Machine-learning estimates, not calculations

* AlN, As_N–Ga_Al complex: ML-estimated HSE06 association energy (positive if bound) for Fermi energy at mid-gap 0.14 eV
* molybdenite (MoS2) (P63/mmc), W_Mo–W_Mo complex: ML-HSE06 association energy (positive if bound) for W_Mo (q = 0) + W_Mo (q = 0) -> (W_Mo–W_Mo) (q = 0) -0.17 eV
* monoclinic HfO2 (P21/c), Lu_Hf–Te_O complex: ML-estimated HSE06 association energy (positive if bound) for neutral pair from neutral constituents 1.97 eV
* wurtzite GaN (P63mc), vacancy of N next to interstitial Cr: estimated HSE06 association energy (positive if bound) for V_N (q = +1) + Cr_i (q = +2) -> (V_N–Cr_i) (q = +3) -0.05 eV
* InP, Hf_In–N_P complex: ML-estimated HSE06 association energy (positive if bound) for Fermi energy at the valence band edge 0.05 eV
* beta-Si3N4 (P63/m), Fe on Si's site next to Sn on Si's site: ML-HSE06 association energy (positive if bound) for Fe_Si (q = -1) + Sn_Si (q = 0) -> (Fe_Si–Sn_Si) (q = -1) 0.02 eV
* alpha-Al2O3 (R-3c), C on Al's site next to W on Al's site: ML-estimated HSE06 association energy (positive if bound) for C_Al (q = -3) + W_Al (q = -2) -> (C_Al–W_Al) (q = -5) 1.79 eV
* GaAs, B_Ga–Na_Ga complex: estimated HSE06 association energy (positive if bound) for B_Ga (q = 0) + Na_Ga (q = -1) -> (B_Ga–Na_Ga) (q = -1) 0.36 eV
* 3C-SiC (F-43m), Ru on Si's site next to interstitial vanadium (V, which isn't a vacancy): ML-predicted HSE06 association energy (positive if bound) for Fermi energy at the conduction band edge 1.54 eV
* monoclinic InGaZnO4 (P2/m), Ca_Zn–Ti_Ga complex, ordered alloy: estimated HSE06 association energy (positive if bound) for Fermi energy at the conduction band edge 0.1 eV
* 2H-WSe2 (P63/mmc), S on Se's site next to interstitial H: surrogate HSE06 association energy (positive if bound) for Fermi energy at the valence band edge 0.23 eV
* h-BN (P63/mmc), La on B's site next to interstitial C: surrogate HSE06 association energy (positive if bound) for neutral pair from neutral constituents 1.69 eV
* Si, Pt_Si–Cr_i complex: ML-HSE06 association energy (positive if bound) for Pt_Si (q = -1) + Cr_i (q = +1) -> (Pt_Si–Cr_i) (q = 0) 1.33 eV
* CaF2 (Fm-3m), Te on F's site next to a vacancy of F: ML-HSE06 association energy (positive if bound) for Te_F (q = +3) + V_F (q = +1) -> (Te_F–V_F) (q = +4) -0.04 eV
* α-BeO, Ba_Be–F_i complex: estimated HSE06 association energy (positive if bound) for Fermi energy at mid-gap 1.16 eV
* diamond-cubic Ge (Fd-3m), interstitial N next to interstitial vanadium (V, which isn't a vacancy): estimated HSE06 association energy (positive if bound) for N_i (q = -1) + vanadium_i (q = +1) -> (N_i–vanadium_i) (q = 0) 1.79 eV
* rhombohedral LaAlO3 (R-3c), F_O–Cu_i complex: ML-predicted HSE06 association energy (positive if bound) for F_O (q = +1) + Cu_i (q = +2) -> (F_O–Cu_i) (q = +3) -0.26 eV
* baddeleyite (ZrO2), Mn_Zr–Sc_Zr complex: ML-HSE06 association energy (positive if bound) for Mn_Zr (q = +2) + Sc_Zr (q = 0) -> (Mn_Zr–Sc_Zr) (q = +2) 0.27 eV
* HfSiO4 (I41/amd), Y on Hf's site next to a vacancy of Si: estimated HSE06 association energy (positive if bound) for neutral pair from neutral constituents 1.02 eV
* α-quartz SiO2 (P3221), C_Si–Li_i complex: estimated HSE06 association energy (positive if bound) for C_Si (q = 0) + Li_i (q = 0) -> (C_Si–Li_i) (q = 0) 1.89 eV
* monoclinic HfZrO4 (Pc), Fe_Zr–W_Hf complex, ordered alloy: estimated HSE06 association energy (positive if bound) for neutral pair from neutral constituents 2.95 eV
* bixbyite In2O3 (Ia-3), Mo on In's site next to Se on O's site: ML-estimated HSE06 association energy (positive if bound) for Mo_In (q = +3) + Se_O (q = +2) -> (Mo_In–Se_O) (q = +5) -1.59 eV
* 2H-WS2 (P63/mmc), Hf on W's site next to Mo on W's site: ML-HSE06 association energy (positive if bound) for Hf_W (q = -2) + Mo_W (q = 0) -> (Hf_W–Mo_W) (q = -2) -0.14 eV
* tetragonal rutile SnO2, P_Sn–S_O complex: estimated HSE06 association energy (positive if bound) for neutral pair from neutral constituents 0.56 eV
* diamond (C), Mg_C–Co_i complex: estimated HSE06 association energy (positive if bound) for Mg_C (q = -1) + Co_i (q = +1) -> (Mg_C–Co_i) (q = 0) 3.24 eV
* hexagonal La2O3 (P-3m1), C_O–Si_O complex: ML-HSE06 association energy (positive if bound) for C_O (q = +4) + Si_O (q = +2) -> (C_O–Si_O) (q = +6) 1.5 eV
* cubic Y2O3 (Ia-3), Cl on O's site next to Ge on Y's site: ML-HSE06 association energy (positive if bound) for Cl_O (q = 0) + Ge_Y (q = -3) -> (Cl_O–Ge_Y) (q = -3) 1.66 eV
* MgO, Fe_Mg–In_Mg complex: ML-estimated HSE06 association energy (positive if bound) for Fe_Mg (q = +2) + In_Mg (q = +1) -> (Fe_Mg–In_Mg) (q = +3) -0.87 eV